Surrogate-model predictions

FeSn(20-21) (P6/mmm) grown on Rh(100) (Fm-3m) | ML-estimated r²SCAN+rVV10 | W_sep 3.68 J m⁻²
ZrMo2(100) (Fd-3m) grown on CaWO4(001) (I41/a) | ML-estimated r²SCAN+rVV10 (remark: this method failed a lab check: work of separation) | W_sep 2.23 J m⁻²
Gd3NbO7(010) (Cmcm) grown on Ba3GeO(010) (Pnma) | ML-estimated r²SCAN+rVV10 | W_sep 1.32 J m⁻²
ZrN(100) (Fm-3m) grown on CdZnTe2(001) (P-4m2) [zincblende (100)] | ML-estimated r²SCAN+rVV10 (remark: this method failed a lab check: work of separation) | W_sep 1.11 J m⁻²
HfH2(101) (I4/mmm) grown on Nb3Si(110) (P42/n) | ML-estimated r²SCAN+rVV10 | W_sep 3.33 J m⁻²
LaCu2(0001) (P6/mmm) grown on Ba2MgWO6(111) (Fm-3m) | ML-estimated r²SCAN+rVV10 (remark: this method failed a lab check: work of separation) | W_sep 1.57 J m⁻²
ZrRu(111) (Pm-3m) grown on Zr5Si3(0001) (P63/mcm) | ML-estimated r²SCAN+rVV10 | W_sep 5 J m⁻²
Bi(0001) on TiO2(110) (brookite structure) | ML-estimated r²SCAN+rVV10 (remark: this method failed a lab check: a work of adhesion's change between two substrates) | W_sep 0.37 J m⁻²